- BaLu2(V2O7)2 [C2/c]: ML-r²SCAN (remark: without LO-TO splitting) top optical phonon 977 cm⁻¹